Output of a DFT surrogate for real and hypothetical materials (not simulated directly).

As2 O7 Sn1 (#14) by ML-r2SCAN => electron polaron binding 129 meV
Ga1 Nb1 O4 (#109), interstitial Nb by ML-HSE06 (remark: further charges may be stable) => transition level below conduction band (+1/0) 0.39 eV
Ba13 Pt2 (#2) by ML-r2SCAN => elastic constant (C11) 20 GPa
Mg3 O6 W1(01-12) surface (#148), from the bulk band edges by ML-r2SCAN+U => electron affinity 2.66 eV
La8Ir5Ag (I-4) by ML-r2SCAN => Young's modulus 47.2 GPa
Al4 Ga3 Sc2 Sr4 (#160) by ML-r2SCAN => rms Fermi velocity 3.05 ×10⁵ m/s
Al1 C2 Si1 Zr4 (#187) by ML-r2SCAN => interband ε2 (1.25 eV) 24.2
Mg2PdO4 (Pnma) by ML-r2SCAN => zero point energy 74.1 meV/atom